Surrogate-model predictions

The (Liᵢ–N_{C}) defect complex in 4H-SiC was studied in ML-predicted HSE06, where its binding energy Eb ((N_{C}-Liᵢ)⁺² from N_{C}⁺¹ + Liᵢ⁺¹, energy cost of separating the pair) equals -0.47 eV.
Within ML-estimated HSE06, the (Cᵢ–Na_{Ga}) defect complex in monoclinic Ga₂O₃ is found to have a binding energy Eb (neutral defects, energy cost of separating the pair) of 5.57 eV.